# Neural-network predictions (not simulated directly)

Task: estimate the ML-DFT-r2SCAN result for Nb3BBi (Cmcm).
Answer: reflectivity for light of wavelength 450 nm 48.9 %

Q: What does ML-DFT-r2SCAN give for Cu4PtAs (F-43m)?
A: The reflectivity for light of wavelength 450 nm is 56.5 %.

Task: estimate the ML-DFT-r2SCAN result for Ho6Ni2Ga (Immm).
Answer: reflectivity for light of wavelength 450 nm 51.8 %

Task: estimate the ML-DFT-r2SCAN result for Ba2Ni3Al5 (Ibam).
Answer: reflectivity for light of wavelength 450 nm 46.0 %

Q: What does ML-DFT-r2SCAN give for CaCu3Zn2 (Cmcm)?
A: The reflectivity for light of wavelength 450 nm is 66.1 %.

Q: What does ML-DFT-r2SCAN give for Y6PoGa2 (P-62m)?
A: The reflectivity for light of wavelength 450 nm is 40.7 %.

Task: estimate the ML-r2SCAN+rVV10 result for Sb2Cu2Se (R-3m).
Answer: reflectivity for light of wavelength 450 nm 51.5 %

Task: estimate the ML-DFT-r2SCAN result for Sr8Pd5Pt (I-4).
Answer: reflectivity for light of wavelength 450 nm 42.6 %

Task: estimate the ML-DFT-r2SCAN result for CaLaCu2Sn2 (P-3m1).
Answer: reflectivity for light of wavelength 450 nm 37.6 %

Task: estimate the ML-DFT-r2SCAN result for SrCaCuC2Si (Fmmm).
Answer: reflectivity for light of wavelength 450 nm 28.3 %

Task: estimate the ML-DFT-r2SCAN result for Mg2Zn3Al (R-3m).
Answer: reflectivity for light of wavelength 450 nm 81.8 %

Q: What does ML-DFT-r2SCAN give for CaGa4Cd2 (Cmcm)?
A: The reflectivity for light of wavelength 450 nm is 66.3 %.

Q: What does ML-DFT-r2SCAN give for W3Se4 (R-3)?
A: The reflectivity for light of wavelength 450 nm is 36.8 %.

Q: What does ML-DFT-r2SCAN give for Mg5Al2Zn4Rh5 (P4/mmm)?
A: The reflectivity for light of wavelength 450 nm is 50.1 %.

Q: What does ML-DFT-r2SCAN give for SrAgYSn2 (I-4m2)?
A: The reflectivity for light of wavelength 450 nm is 46.9 %.

Q: What does ML-DFT-r2SCAN give for InGaTe (Imma)?
A: The reflectivity for light of wavelength 450 nm is 64.5 %.